Properties predicted by machine learning (not simulated directly)

## CaZn5Ga6Au9 (space group Pmna)
ML-r2SCAN results
permittivity at 633 nm (ε1): -17